A dilute solid solution of silicon in body-centered cubic gallium (Im-3m) was studied in ML-r2SCAN, where its solution energy relative to the elemental solute equals 0.79 eV. Within ML-r2SCAN+rVV10 with HSE06 band edges, monolayer MoS2 on AuAl2(111) (remark: this method failed a lab check) is found to have a Φ_Bn of 0.49 eV. Within ML-r2SCAN+U, K2ZnNiF6 (Fm-3m) is found to have an effective hole mass of 1.98 mₑ. Within ML-r2SCAN+rVV10 with HSE06 band edges, interstitial Li in TeSe2 (R-3m) (remark: further charges may be stable) is found to have a trap level E_t − E_v (0/1+) of 0.38 eV. Ti2PdCu2 (102) (P4/nmm) was studied in ML-RPBE, where its RPBE-calculated hydrogen adsorption energy ΔE_H* equals -0.77 eV. CaMgBi2Se5 (P-3m1) was studied in ML-r2SCAN+rVV10, where its effective hole mass equals 0.69 mₑ. Within an ML model of the study of a defect (r2SCAN, against HSE06's band edges), substitutional Pd on the Y site (Pd_Y) in YCrN3 (C2/c) (remark: further charges may be stable) is found to have a defect formation energy E_f (E_F at midgap, most favorable chemical potentials) of 4.44 eV. Within ML-r2SCAN and r2SCAN+rVV10, Al2GeS (P-4m2) is found to have a static dielectric constant ε_0 of 11.8. Within ML-HSE06, substitutional Co on the Sc site (Co_Sc) in scandium(III) selenide (Sc2Se3) (Fddd) (remark: further charges may be stable) is found to have a trap level E_t − E_v (1-/0) of 0.21 eV. Rb3Bi2V3O12 (C2/c) was studied in ML-r2SCAN, where its estimated electronic band gap equals 3.38 eV. orthorhombic CuTe (001) on top of trigonal ZrSe2 (0001) was studied in ML-r2SCAN+rVV10 with HSE06 band edges (remark: this method failed a lab check), where its Φ_Bn equals 0.24 eV. LiNbZn6 (Fm-3m) was studied in ML-r2SCAN, where its bulk modulus equals 99 GPa. Within ML-r2SCAN with hybrid band edges, amorphous Lu0.6Hf0.4O1.24N0.31 on 4H-SiC (remark: a learned potential made the glass; this method failed a lab check) is found to have a CBM of the insulator relative to the semiconductor of 0.16 eV. the h-BN monolayer/Re (10-10) interface was studied in ML-r2SCAN+rVV10, where its unrelaxed W_sep equals 0.72 J/m^2. Within ML-r2SCAN+U, the (130) surface of FeO2H (Cmcm) (from the bulk band edges) is found to have a VBM depth below vacuum of 6.24 eV. SrSnO3/K0.5Ag0.5Ta0.75Sb0.25O3 on Sr0.5Pb0.5SnO3(001) was studied in an ML model of a dielectric-dependent hybrid with spin–orbit coupling (remark: this method failed a lab check), where its CBM of the second layer relative to the first layer equals 0.09 eV. Within ML-r2SCAN, a BaTi/HfSiO4 stack (remark: a learned potential made the glass; this method failed a lab check) is found to have a metal gate effective work function of 3.60 eV. Within ML-HSE06, Zr(PO4)F (C2/c) is found to have an estimated electronic band gap of 6.23 eV. Within ML-r2SCAN+rVV10, the interface between Rh (001) and LaScO3 (001) (remark: this method failed a lab check) is found to have an interfacial cleavage energy of 1.92 J/m^2. Within ML-r2SCAN, a-Si20.1Sc10.8Sr6.3O62.8 (remark: a learned potential made the glass) is found to have an estimated bandgap with tail states of 4.41 eV. Within ML-HSE06, LaYO2Se (P21/m) is found to have an electronic dielectric constant of 4.77. Within ML-r2SCAN, Ca2MgSO6 (001) (C2/m) is found to have a VBM depth below vacuum of 4.53 eV. the Ba0.5Pb0.5SnO3/BiScO3 heterojunction, (001) orientation, at the in-plane lattice constant of SrZr0.75Sn0.25O3 was studied in an ML model of a dielectric-dependent hybrid with spin–orbit coupling (remark: this method failed a lab check), where its CBM of the second layer relative to the first layer equals 1.13 eV. Rb2Cd4Si3As6 (P-1) was studied in ML-r2SCAN (remark: without LO-TO splitting), where its top zone-centre optical mode equals 440 cm⁻¹.